Compound & Symmetry & Case & Functional & Result \\
\hline
LaAlGaGeAu2 & P-6m2 & - & ML-r²SCAN & transverse sound speed 1.8 km/s \\
MnVC14 & P4/mmm, no. 123 & - & ML-r²SCAN & net magnetic moment 0.00 μB per atom \\
Fe3As2P2O16 & P-3, no. 147 & - & ML-r2SCAN+U & density 3.7 g/cm³ \\
LaSF & P42/mmc, no. 131 & - & ML-r²SCAN & hole Frohlich coupling 2.7 \\
GaIr6O8 & Fm-3m, no. 225 & - & ML-r²SCAN & lead of parallel spins over the best other order 2 meV per magnetic atom \\
YbMn6Si2Ni6O20 & P2221, no. 17 & - & ML-HSE & predicted least direct gap 2.1 eV \\
TeP7 & R3, no. 146 & - & ML-HSE & volume 24 Å³ per atom \\
Mo3Cr2O12 & Pbcn, no. 60 & at T = 300 K & ML-r2SCAN+U & tunnelling percent of conductivity 16 \\